ZnO-In₂O₃-ZrO₂ glass (21.8 mol% ZrO₂ and 21.2 mol% In₂O₃, balance ZnO) / ML-r2SCAN+rVV10 (remark: a learned potential made the glass) / modulus of elasticity 105 GPa
SiO₂-Al₂O₃-B₂O₃-ZrO₂ glass (16 mol% ZrO₂, 14.7 mol% Al₂O₃ and 8 mol% B₂O₃, balance SiO₂) / ML-r2SCAN+rVV10 (remark: a learned potential made the glass) / modulus of elasticity 72 GPa
Si₀.₆₇Al₀.₃₃O₁.₂₉N₀.₃₆ glass / ML-r2SCAN+rVV10 (remark: a learned potential made the glass) / modulus of elasticity 122 GPa
non-crystalline Mg₆₂Hf₂₃B₁₅ / ML-r2SCAN (remark: a learned potential made the glass; the modulus is about 15% above a fully relaxed glass's) / modulus of elasticity 57 GPa
non-crystalline In₉₄Hf₆ / ML-r2SCAN+rVV10 (remark: a learned potential made the glass) / modulus of elasticity 42.1 GPa
Zr₅₁S₃₆As₁₃ glass / ML-r2SCAN+rVV10 (remark: a learned potential made the glass) / modulus of elasticity 106 GPa
Al₀.₈₄Zr₀.₁₆O₁.₂₃N₀.₂₃ glass / ML-r2SCAN+rVV10 (remark: a learned potential made the glass) / modulus of elasticity 164 GPa
non-crystalline Fe₆₆Co₁₇Hf₁₇ / ML-r2SCAN (remark: a learned potential made the glass; the modulus is about 15% above a fully relaxed glass's) / modulus of elasticity 139 GPa
Se₈₅Al₈Ga₇ glass / ML-r2SCAN+rVV10 (remark: a learned potential made the glass) / modulus of elasticity 16.1 GPa
amorphous Al47Au46B7 oxynitride with 18% N / ML-r2SCAN+rVV10 (remark: a learned potential made the glass) / modulus of elasticity 94 GPa
Te₅₀Sb₂₃Ge₁₆Si₁₁ glass / ML-r2SCAN+rVV10 (remark: a learned potential made the glass) / modulus of elasticity 23.2 GPa
amorphous Ti76Ge14Sr10 oxide / ML-r2SCAN+rVV10 (remark: a learned potential made the glass) / modulus of elasticity 103 GPa
Y₂O₃-Al₂O₃ glass (35 mol% Al₂O₃, balance Y₂O₃) / ML-r2SCAN+rVV10 (remark: a learned potential made the glass) / modulus of elasticity 117 GPa
melt-quenched amorphous ZrSiON (21.2 at.% Zr, 17.3 at.% Si, 30.8 at.% O and 30.8 at.% N) / ML-r2SCAN+rVV10 (remark: a learned potential made the glass) / modulus of elasticity 145 GPa
B₂O₃-SiO₂-BaO glass (33.1 mol% SiO₂ and 23 mol% BaO, balance B₂O₃) / ML-r2SCAN+rVV10 (remark: a learned potential made the glass) / modulus of elasticity 40.9 GPa
amorphous Ge31Hf26Al25Nb18 oxide / ML-r2SCAN+rVV10 (remark: a learned potential made the glass) / modulus of elasticity 98 GPa
Al₂O₃-P₂O₅-SiO₂ glass (26.1 mol% SiO₂ and 19.1 mol% P₂O₅, balance Al₂O₃) / ML-r2SCAN+rVV10 (remark: a learned potential made the glass) / modulus of elasticity 98 GPa
Se₅₈As₃₅Ge₇ glass / ML-r2SCAN+rVV10 (remark: a learned potential made the glass) / modulus of elasticity 15.1 GPa
SiO₂-Al₂O₃-HfO₂ glass (22 mol% Al₂O₃ and 13.4 mol% HfO₂, balance SiO₂) / ML-r2SCAN+rVV10 (remark: a learned potential made the glass) / modulus of elasticity 88 GPa
Si₀.₅₄C₀.₄₆ glass (2.342 g/cm3) / ML-r2SCAN+rVV10 (remark: a learned potential made the glass) / modulus of elasticity 176 GPa
Hf₀.₇₃Si₀.₁₄Al₀.₁₃O₁.₃₆N₀.₃₈ glass / ML-r2SCAN+rVV10 (remark: a learned potential made the glass) / modulus of elasticity 151 GPa
SiO₂-BaO-Al₂O₃-CaO glass (28 mol% BaO, 12.9 mol% CaO and 7.5 mol% Al₂O₃, balance SiO₂) / ML-r2SCAN+rVV10 (remark: a learned potential made the glass) / modulus of elasticity 61 GPa
Si₀.₄₇C₀.₂₄N₀.₀₈H₀.₂₁ glass (2.372 g/cm3) / ML-r2SCAN+rVV10 (remark: a learned potential made the glass) / modulus of elasticity 151 GPa
amorphous La74Ta11Al9Ti6 oxide / ML-r2SCAN+rVV10 (remark: a learned potential made the glass) / modulus of elasticity 86 GPa
Zn₀.₄₇In₀.₃₁Sn₀.₂₂O₁.₃₇₅ glass / ML-r2SCAN+rVV10 (remark: a learned potential made the glass) / modulus of elasticity 108 GPa
amorphous Al71Si29 oxynitride with 32% N / ML-r2SCAN+rVV10 (remark: a learned potential made the glass) / modulus of elasticity 171 GPa
amorphous Ni72Nb28 / ML-r2SCAN (remark: a learned potential made the glass; the modulus is about 15% above a fully relaxed glass's) / modulus of elasticity 137 GPa
ZnO-SnO₂-Al₂O₃-Ga₂O₃ glass (38.2 mol% SnO₂, 7.3 mol% Al₂O₃ and 5.1 mol% Ga₂O₃, balance ZnO) / ML-r2SCAN+rVV10 (remark: a learned potential made the glass) / modulus of elasticity 117 GPa
C₄₉B₄₁Ti₁₀ glass (2.812 g/cm3) / ML-r2SCAN+rVV10 (remark: a learned potential made the glass) / modulus of elasticity 412 GPa
La₂O₃/Bi₂O₃-doped ZrO₂ glass (17.8 mol% La₂O₃ and 4.9 mol% Bi₂O₃) / ML-r2SCAN+rVV10 (remark: a learned potential made the glass) / modulus of elasticity 108 GPa
Se₈₁Si₁₂Ge₇ glass / ML-r2SCAN+rVV10 (remark: a learned potential made the glass) / modulus of elasticity 11.9 GPa
Si₄₉Se₃₀Te₁₂Ti₉ glass / ML-r2SCAN+rVV10 (remark: a learned potential made the glass) / modulus of elasticity 40.9 GPa